{"compound": "AgPdZn14", "space_group": "Amm2", "method": "ML-r²SCAN", "density [g/cm³]": 8.19}